Surrogate-model predictions

## 4H-SiC in P63mc, F on C's site next to interstitial Co
ML-predicted HSE06 hybrid DFT results
pair binding energy (F_C^••• + Co_i^• → (F_C–Co_i)^••••, > 0 is attractive): -1.26 eV

## bixbyite In2O3, substitutional Ca impurity at the In site neighboring a H interstitial defect
ML-predicted HSE06 hybrid DFT results
pair binding energy (neutral pair from neutral constituents, > 0 is attractive): 2.73 eV

## α-GaN, substitutional Hf impurity at the Ga site neighboring a substitutional Hf impurity at the Ga site
ML-estimated HSE06 hybrid DFT results
pair binding energy (Fermi level in the middle of the gap, > 0 is attractive): -0.37 eV

## HfO2 in Pca21, B on Hf's site next to Sc on Hf's site
ML-HSE06 hybrid DFT results
pair binding energy (neutral pair from neutral constituents, > 0 is attractive): 0.98 eV

## α-quartz GeO2 in P3121, no. 152, interstitial vanadium diffusion, q = +5
ML-estimated r2SCAN meta-GGA results
migration barrier: 1.11 eV

## beta-Ga2O3, substitutional In impurity at the Ga site neighboring a substitutional Ta impurity at the Ga site
ML-estimated HSE06 hybrid DFT results
remark: shallow levels aren't counted
(0/+) CTL above the VBM: 3.82 eV

## garnet Al5Y3O12 in Ia-3d, no. 230, interstitial Sb diffusion, q = +1
estimated r2SCAN meta-GGA results
migration barrier: 0.79 eV

## TaC in Fm-3m, K migration by the vacancy mechanism, rock-salt, on Ta's site, paired with a vacancy of Ta
estimated r2SCAN meta-GGA results
migration barrier: 4.82 eV

## α-quartz SiO2, Si vacancy neighboring a Be interstitial defect
ML-HSE06 hybrid DFT results
pair binding energy (V_Si^× + Be_i^•• → (V_Si–Be_i)^••, > 0 is attractive): 1.32 eV

## wurtzite AlN in P63mc, As on N's site next to Mo on Al's site
estimated HSE06 hybrid DFT results
remark: shallow levels aren't counted
(-/0) CTL above the VBM: 4.55 eV

## zinc-blende SiGe, substitutional Au impurity at the Si site neighboring a substitutional B impurity at the Si site, alloy in an ordered configuration
ML-HSE06 hybrid DFT results
pair binding energy (Fermi level at the valence band maximum, > 0 is attractive): 0.24 eV

## CaF2 in Fm-3m, C on Ca's site next to Te on F's site
ML-predicted HSE06 hybrid DFT results
remark: shallow levels aren't counted
(2+/3+) CTL above the VBM: 2.77 eV

## alpha-Al2O3 in R-3c, Ca on Al's site next to interstitial C
estimated HSE06 hybrid DFT results
remark: shallow levels aren't counted
(-/0) CTL above the VBM: 4.32 eV

## zinc-blende ZnSe, substitutional Si impurity at the Se site neighboring a substitutional Si impurity at the Zn site
ML-HSE06 hybrid DFT results
pair binding energy (Fermi level at the conduction band minimum, > 0 is attractive): 1.61 eV

## α-BeO, substitutional Mo impurity at the Be site neighboring a substitutional N impurity at the O site
ML-estimated HSE06 hybrid DFT results
remark: shallow levels aren't counted
(-/0) CTL above the VBM: 6.73 eV

## cubic Y2O3 in Ia-3, no. 206, substitutional As impurity at the O site neighboring a substitutional Ta impurity at the Y site
surrogate HSE06 hybrid DFT results
pair binding energy (As_O^••••• + Ta_Y^•• → (As_O–Ta_Y)^•••••••, > 0 is attractive): -1.55 eV

## β-Si3N4, substitutional Ca impurity at the Si site neighboring a substitutional Zr impurity at the Si site
ML-predicted HSE06 hybrid DFT results
pair binding energy (Ca_Si^• + Zr_Si^× → (Ca_Si–Zr_Si)^•, > 0 is attractive): 0.44 eV

## HfSiO4 in I41/amd, Se migration by the vacancy mechanism, zircon-type, on O's site, paired with a vacancy of O, charge +2
ML-estimated HSE06 hybrid DFT results
migration barrier: 2.97 eV

## h-BN, substitutional Na impurity at the B site neighboring a F interstitial defect
ML-predicted HSE06 hybrid DFT results
pair binding energy (Na_B^× + F_i^× → (Na_B–F_i)^×, > 0 is attractive): 3.04 eV

## zinc-blende CdTe in F-43m, no. 216, interstitial Ca diffusion, q = +2
ML-predicted r2SCAN meta-GGA results
migration barrier: 0.91 eV

## diamond (C), Be substitutional neighboring a Co interstitial defect
ML-estimated HSE06 hybrid DFT results
pair binding energy (Fermi level in the middle of the gap, > 0 is attractive): 3.57 eV

## ZnGaInO4 in P2/m, no. 10, substitutional Te impurity at the O site neighboring a substitutional W impurity at the In site, alloy in an ordered configuration
ML-predicted HSE06 hybrid DFT results
remark: shallow levels aren't counted
(+/2+) CTL above the VBM: 2.56 eV

## diamond-cubic Si in Fd-3m, no. 227, interstitial Bi diffusion, q = +1
ML-predicted r2SCAN meta-GGA results
migration barrier: 1.24 eV

## tetragonal TiSrO3, O vacancy neighboring a Cu interstitial defect
ML-HSE06 hybrid DFT results
pair binding energy (V_O^•• + Cu_i^• → (V_O–Cu_i)^•••, > 0 is attractive): 0.2 eV

## monoclinic ZrO2 in P21/c, no. 14, substitutional Sc impurity at the Zr site neighboring interstitial O
ML-HSE06 hybrid DFT results
pair binding energy (Sc_Zr′ + O_i^• → (Sc_Zr–O_i)^×, > 0 is attractive): 0.54 eV

## zinc-blende InP in F-43m, no. 216, In vacancy neighboring a Be interstitial defect
ML-HSE06 hybrid DFT results
pair binding energy (Fermi level at the conduction band minimum, > 0 is attractive): 3.39 eV

## 2H-WS2, substitutional F impurity at the S site neighboring a substitutional O impurity at the S site
ML-predicted HSE06 hybrid DFT results
pair binding energy (F_S^• + O_S^× → (F_S–O_S)^•, > 0 is attractive): 0.32 eV

## α-SnO, substitutional S impurity at the O site neighboring a substitutional Sr impurity at the Sn site
ML-estimated HSE06 hybrid DFT results
pair binding energy (S_O^× + Sr_Sn^× + h⁺ → (S_O–Sr_Sn)^•, > 0 is attractive): 0.08 eV

## rutile SnO2 in P42/mnm, Mg on Sn's site next to Sc on Sn's site
surrogate HSE06 hybrid DFT results
pair binding energy (neutral pair from neutral constituents, > 0 is attractive): 1.23 eV

## hexagonal La2O3 in P-3m1, no. 164, interstitial Ni diffusion, q = +1
ML-estimated r2SCAN meta-GGA results
migration barrier: 0.65 eV

## zinc-blende ZnS, substitutional Li impurity at the Zn site neighboring a substitutional Zr impurity at the Zn site
estimated HSE06 hybrid DFT results
pair binding energy (Li_Zn′ + Zr_Zn^•• → (Li_Zn–Zr_Zn)^•, > 0 is attractive): 0.92 eV

## zinc-blende GaAs, substitutional Hf impurity at the Ga site neighboring a substitutional In impurity at the Ga site
ML-estimated HSE06 hybrid DFT results
pair binding energy (Hf_Ga^• + In_Ga^× → (Hf_Ga–In_Ga)^•, > 0 is attractive): 0.01 eV